Machine-learning estimates, not calculations

Compound & Functional & Remark & Separation work [J m⁻²] \\
\hline
α-W(111) grown on ErMg(111) & ML-estimated r²SCAN+rVV10 & - & 3.62 \\
CoSn(10$\bar{1}$0) grown on B$_{6}$O(01$\bar{1}$2) & ML-estimated r²SCAN+rVV10 & this method failed a lab check: work of separation & 2.81 \\
P6/mmm YSi2(10-10) on I-42d AgGaTe2(103) & ML-estimated r²SCAN+rVV10 & this method failed a lab check: work of separation & 0.74 \\
NbRh$_{3}$(110) grown on Ge(110) & ML-estimated r²SCAN+rVV10 & this method failed a lab check: work of separation & 4.62 \\
Pnma Ir3Si4(100) on R32 Ni3Se2(10-11) & ML-estimated r²SCAN+rVV10 & - & 1.75 \\
Im-3m Na(100) on P4/nmm WO3(001) & ML-estimated r²SCAN+rVV10 & this method failed a lab check: work of separation & 2.04 \\
Fm-3m Ir(110) on Im-3m V(100) & ML-estimated r²SCAN+rVV10 & - & 6.29 \\
LaRh(010) grown on ZrMo$_{2}$O$_{8}$(001) & ML-estimated r²SCAN+rVV10 & this method failed a lab check: work of separation & 1.8 \\